Estimates, from a fitted model

# ML-estimated Debye temperature Θ_D [kelvin]
YAuS2 (#129): 188
F2S: 179
BaCo2Sb9: 254
V0.23Ta0.77: 253
W0.2Mo0.8B2: 705
CaGe2(BO4)2: 563
EuFeNi4: 328
Mn2SnPt: 233